Zr21S8 [I4/m] / ML-r2SCAN meta-GGA / αV/3 at room temperature: 8 ppm/°C
HAu2 [P6/mmm] / ML-r2SCAN meta-GGA / αV/3 at room temperature: 19 ppm/°C
Au6In9MnZr8Mg6 [Pmmm] / ML-r2SCAN, quasi-harmonic to first order / mean linear thermal expansion coefficient at room temperature from r2SCAN: 13 ppm/°C
LaNiGe [Pnma] / ML-r2SCAN, quasi-harmonic to first order / mean linear thermal expansion coefficient at room temperature from r2SCAN: 14 ppm/°C
Zn5Ir2 [C2/c] / ML-r2SCAN, quasi-harmonic to first order / mean linear thermal expansion coefficient at room temperature from r2SCAN: 12 ppm/°C
AgGdP4O12 [Cmcm] / ML-r2SCAN meta-GGA / αV/3 at room temperature: 7 ppm/°C
ZnCr5S8 [P1] / ML-r2SCAN+rVV10 / αV/3 at room temperature: 9 ppm/°C
AlZn6Ba12 [Im-3] / ML-r2SCAN, quasi-harmonic to first order / mean linear thermal expansion coefficient at room temperature from r2SCAN: 20 ppm/°C